AgGaZr4Sr2 (Amm2) by ML-r²SCAN → plasma energy ħω_p 2.24 eV
Bi2Te3 (C2/m) by ML-HSE → predicted E_g 0.60 eV
Rh (111) on a La-terminated La2SiO5 (010) substrate by ML-r2SCAN+rVV10 with HSE06 band edges → φ_Bn 2.87 eV
VTeI (P21/m), (0 0 1) face by ML-RPBE → H adsorption energy (RPBE) 0.69 eV
Hf4Zr4TiAl (Cmcm) by ML-r²SCAN → formation enthalpy -0.06 eV atom⁻¹
Mg4Mn12CN3 (P4/mmm) by ML-r²SCAN → predicted E_g 0.00 eV
NbAg3S4 (Pmn21), (0 1 0) face by ML-r2SCAN+rVV10 → surface energy σ 0.30 J/m^2
Pt(111) on MoB2(10−14) (rhombohedral MoB2 structure) by ML-r2SCAN+rVV10 (remark: this method failed a lab check) → interfacial cleavage energy 4.01 J/m^2
Ca11GeV24O72 (Pm) by ML-r²SCAN → formation enthalpy -2.78 eV atom⁻¹
SrMgGe2O6 (C2/c), Sr and Mg on each other's sites, charge: 0 by ML-r²SCAN → formation energy of a close antisite pair 2.41 eV
BaCaIn2Fe2O8 (P21/m) by ML-r²SCAN → CBM effective mass 0.57 m_e
bilayer ScPSe3 by ML-r2SCAN+rVV10 (remark: this method failed a lab check) → reversible work of separation per unit interface area 0.258 J/m^2
ZrS2Br2 (2L) by ML-r2SCAN+rVV10 (remark: this method failed a lab check) → reversible work of separation per unit interface area 0.219 J/m^2
Al2Zn5As5Pd3 (P63/mmc) by ML-r2SCAN+rVV10 → bulk modulus B_0 100 GPa
Sr2CrP3 (Cmc21) by ML-r²SCAN (remark: without LO-TO splitting) → highest-frequency Γ mode without LO–TO splitting 421 cm-1
melt-quenched amorphous MgO-SiO2-Al2O3 (36.4 mol% SiO2 and 13.6 mol% Al2O3, balance MgO) by ML-r²SCAN (remark: a learned potential made the glass) → predicted E_g (with band tails) 4.13 eV
Mn2Ge5H4Se4S5 (P2221), (1 7 0) face by an ML model of the study of adsorption in HSE06 (starting from r2SCAN+rVV10's structures) → energy of sulfur adsorption with the Heyd–Scuseria–Ernzerhof (HSE06) functional 0.08 eV
melt-quenched amorphous Se47As27Si26 by ML-r2SCAN+rVV10 (remark: a learned potential made the glass) → formation energy E_f -0.21 eV atom⁻¹
melt-quenched amorphous SiO2-B2O3-SrO (24.2 mol% B2O3 and 11.2 mol% SrO, balance SiO2) by ML-r²SCAN (remark: a learned potential made the glass) → static k value 4.67
Nb2AlO6 (P42/mnm) by ML-r²SCAN → effective mass of a hole (m*_h) 4.0 m_e
Pt (111) on a LaOBr (001) substrate by ML-r2SCAN+rVV10 with HSE06 band edges → φ_Bn 2.29 eV
NbYN2 (P63/mmc) by ML-r2SCAN, quasi-harmonic to first order → average linear CTE at 300 K (r2SCAN) 5.5 ×10⁻⁶ K⁻¹
In4SbP3 (P-43m), In hopping between interstitial positions, path: the easiest by ML-r2SCAN+rVV10 on a learned potential's paths → barrier height for migration 0.64 eV
Ag2In2Al3Ca6 (P-6m2) by ML-r²SCAN → intrinsic resistivity at 300 K 52 micro-ohm cm